ML estimates for possibly hypothetical materials (not first-principles results):

ML-DFT-r2SCAN run on TiV5 (P-1, triclinic) finished: resistivity ρ at 300 K = 71 micro-ohm cm
ML-DFT-r2SCAN run on YAg4Ga2 (Cmmm, orthorhombic) finished: resistivity ρ at 300 K = 14.2 micro-ohm cm
ML-DFT-r2SCAN run on VMnAs2 (Pm-3m, cubic) finished: resistivity ρ at 300 K = 37.3 micro-ohm cm
ML-PBEsol + SOC run on Pd5AlP (P4/mmm, tetragonal) finished: resistivity ρ at 300 K = 15.9 micro-ohm cm